Machine-learning estimates, not calculations

Task: estimate the surrogate r2SCAN+rVV10 result for VB(111) with an AgMg(110) overlayer (remark: this method has passed no lab check, and failed one on pairs that react).
Answer: W_sep 2.45 J/m2

Task: estimate the surrogate r2SCAN+rVV10 result for MgB-terminated MgB2(10−14) with an Os(0001) overlayer (remark: this method has passed no lab check, and failed one on pairs that react).
Answer: W_sep 3.43 J/m2

Q: What does surrogate r2SCAN+rVV10 give for tetragonal FeGa3(001) with a rock-salt GdSb(100) overlayer (remark: this method failed a lab check: work of separation)?
A: The W_sep is 1.68 J/m2.

Task: estimate the surrogate r2SCAN+rVV10 result for orthorhombic YAlO3(001) with a β-Ta2N(10-10) overlayer (remark: this method failed a lab check: work of separation).
Answer: W_sep 2.01 J/m2

Task: estimate the surrogate r2SCAN+rVV10 result for I4/mmm In(001) on Fm-3m Al(111).
Answer: W_sep 1.26 J/m2

Task: estimate the surrogate r2SCAN+rVV10 result for hexagonal CuScO2(11-20) with a tetragonal BaMoO4(001) overlayer.
Answer: W_sep 0.98 J/m2

Task: estimate the surrogate r2SCAN+rVV10 result for cubic YPd3(111) with a cubic ScAl3(111) overlayer.
Answer: W_sep 3.36 J/m2

Task: estimate the surrogate r2SCAN+rVV10 result for D0a TaNi3(100) with a cubic PtSn2(111) overlayer.
Answer: W_sep 2.46 J/m2